Estimated by a model fitted to DFT

ML-HSE06 predicts that a nearest-neighbor pair of a Co interstitial and C in place of one O atom in baddeleyite-type HfO2 (remark: shallow levels aren't counted) has a ε(+5/+3) referenced to the valence band edge of 2.21 eV.
ML-predicted HSE06 gives the 1NN complex of a single Pt atom replacing C with substitutional B on the Si site in 4H-SiC (space group P63mc) a binding energy (positive if they attract) (B_Si(-1) + Pt_C(+2) → B_Si–Pt_C(+1)) of 2.77 eV.
estimated r2SCAN gives Ge on interstitial sites in the +4 charge state in MgO (space group Fm-3m) (rock-salt) a migration energy of 2.37 eV.
ML-predicted HSE06 predicts that an interstitial O atom and the Ga monovacancy side by side in crystalline InGaZnO4, with Ga and Zn ordered in rows has an equilibrium binding energy at the conduction band's bottom of 0.31 eV.
ML-estimated HSE06 predicts that the nearest-neighbour configuration of one F atom in place of a host C atom and substitutional As on the C site in diamond (C) has a defect-pair binding energy for As_C(0) + F_C(-2) → As_C–F_C(-2) of 5.88 eV.
estimated HSE06 gives an interstitial N atom with Cl occupying one O site as its nearest neighbour in alpha-Al2O3 (remark: shallow levels aren't counted) a 0/-2 ionization level above the VBM of 7.92 eV.
ML-HSE06 predicts that Ti on Hf's site next to Zn on Hf's site in Hf0.5Zr0.5O2 in hafnia's polar orthorhombic form, with Hf and Zr in alternate (001) planes has a binding energy of the pair in charge state -3 of -0.14 eV.
ML-estimated HSE06 predicts that a complex of As in place of one Si atom and a Cr interstitial in c-Si has a Fermi-level-dependent binding energy at the valence band's top of -0.41 eV.
ML-HSE06 gives a single Na interstitial paired with the Cu interstitial at nearest-neighbour distance in β-Ga2O3 (space group C2/m) a binding energy (positive if they attract) (Cu_i(-1) + Na_i(+1) → Cu_i–Na_i(0)) of 0.82 eV.
ML-predicted HSE06 gives a nearest-neighbor pair of interstitial Na and a vacancy on the Ga site in wurtzite GaN (remark: shallow levels aren't counted) a +1/0 charge-state transition energy above the VBM of 0.71 eV.
ML-HSE06 predicts that the nearest-neighbour configuration of Pd substituting for Si and an interstitial Cr atom in zinc-blende SiGe (space group F-43m) (an ordered alloy) (remark: shallow levels aren't counted) has a transition level above valence band (0/-1) of 0.96 eV.
surrogate HSE06 predicts that germanium on the indium site next to a Sn_Ga substitution in CuAu-I ordered InGaAs2 (space group P-4m2) (an ordered alloy) has a neutral-state association energy of -0.27 eV.
ML-HSE06 predicts that a single S atom replacing W directly beside one Mg atom in place of a host W atom in 2H-WS2 (space group P63/mmc) (remark: shallow levels aren't counted) has a transition level for -1/-2 relative to the VBM of 0.83 eV.
ML-r2SCAN predicts that Br_int in charge state -1 in La2O3 (space group P-3m1) (hexagonal) has a diffusion barrier of 0.87 eV.
surrogate HSE06 gives the Sr_Ge-F_i complex in rutile GeO2 (space group P42/mnm) a pair binding energy at total charge -3 of 0.02 eV.
surrogate r2SCAN predicts that migration of interstitial zinc in Cu2O (space group Pn-3m) (cuprite, charge +2) has a migration enthalpy of 0.32 eV.
estimated HSE06 predicts that Li at an interstitial site adjacent to the Mo-on-B substitution in cubic BN (remark: shallow levels aren't counted) has an energy of the 0/-1 transition above the valence band top of 5.38 eV.
ML-HSE06 gives the Ta_In substitutional defect and the Ga-on-In substitution side by side in zinc-blende InP (remark: shallow levels aren't counted) a +2/+1 charge-state transition energy above the VBM of 0.99 eV.
ML-HSE06 gives P on O's site next to Sr on Si's site in alpha-quartz SiO2 (space group P3221) (remark: shallow levels aren't counted) an energy of the -1/-2 transition above the valence band top of 5.78 eV.